La2Mg6Co3Cu2W3O24 (R3) by ML-HSE06 hybrid DFT => estimated E_g 2.09 eV
Ta3C2S2 (P3m1, No. 156) by ML-HSE06 hybrid DFT => estimated E_g 0.00 eV
ZrHfGe (P4/nmm) by ML-HSE06 hybrid DFT => estimated E_g 0.00 eV
BaAcO2Br (I4mm, No. 107) by ML-HSE06 hybrid DFT => estimated E_g 4.19 eV
FeInVS3 (P2_1/m, No. 11) by ML-HSE06 hybrid DFT => estimated E_g 0.91 eV
Ti3GeO8 (I-42m, No. 121) by ML-G0W0 with spin-orbit coupling => estimated E_g 4.33 eV
SnGe2F8 (P-42m, No. 111) by ML-HSE06 hybrid DFT => estimated E_g 5.09 eV
MnV2NiAg6Se10 (P-31m) by ML-HSE06 hybrid DFT => estimated E_g 0.00 eV
Cs3K3Sb2 (P63/mmc) by ML-HSE06+D3 => estimated E_g 0.97 eV
RbK3(SO4)2 (Cm, No. 8) by ML-HSE06 hybrid DFT => estimated E_g 7.11 eV
Ba2Mg3U3Zn3O17 (I4_1/amd, No. 141) by ML-PBE0 => estimated E_g 4.52 eV
CaP6N12H4 (Cmce) by ML-HSE06 hybrid DFT => estimated E_g 5.81 eV
FrCs2Na2B5H20 (Pm, No. 6) by ML-HSE06 hybrid DFT => estimated E_g 6.98 eV
Rb4TeI2 (I4/mmm, No. 139) by ML-DD-r2SCANH with spin-orbit coupling => estimated E_g 3.74 eV
LiNdTi2O6 (Pmn2_1, No. 31) by ML-HSE06+D3 (remark: 4f levels left out) => estimated E_g 4.34 eV
Cs2NaMg2H7 (I4/mmm, No. 139) by ML-HSE06 hybrid DFT => estimated E_g 4.03 eV
Y4NiTe3 (C2/m, No. 12) by ML-HSE06 hybrid DFT => estimated E_g 0.00 eV
U2AsN2 (P-3m1, No. 164) by ML-HSE06 hybrid DFT => estimated E_g 0.07 eV
magnesium silicon nitride (MgSiN2) (Pna2_1, No. 33) by an ML model of an optimally tuned hybrid => estimated E_g 6.45 eV
RbF5 (P6_3/mmc, No. 194) by ML-HSE06 hybrid DFT => estimated E_g 3.66 eV
yttrium molybdate (Y2Mo3O12) (R-3c, No. 167) by ML-HSE06 hybrid DFT => estimated E_g 5.48 eV
C2H3Sr2N3O5S (C2/c, No. 15) by ML-HSE06 hybrid DFT => estimated E_g 6.36 eV
Mg2Sc2O5 (F-43m) by ML-HSE06 hybrid DFT => estimated E_g 5.62 eV
MgAsY (Immm, No. 71) by ML-HSE06 hybrid DFT => estimated E_g 0.00 eV
C10H14N4O2 (Cc, No. 9) by ML-HSE06 hybrid DFT => estimated E_g 4.55 eV
Ho10Bi8O27 (P1) by ML-HSE06 hybrid DFT (remark: 4f levels left out) => estimated E_g 3.06 eV
Cs2LiInBi2 (P-62c, No. 190) by ML-HSE06 hybrid DFT => estimated E_g 0.43 eV
BaTaNbO6 (P6_3, No. 173) by ML-DD-RSH-CAM with spin-orbit coupling => estimated E_g 7.09 eV
LaY2Sc3O9 (Ibca, No. 73) by ML-HSE06 hybrid DFT => estimated E_g 5.30 eV
IrVO4 (I4_1/amd, No. 141) by ML-HSE06 hybrid DFT => estimated E_g 1.57 eV
Cs2Na3U2I7Cl7 (P21/c) by ML-HSE06 hybrid DFT => estimated E_g 2.20 eV
Al2Se5 (P2_12_12, No. 18) by ML-HSE06 hybrid DFT => estimated E_g 2.15 eV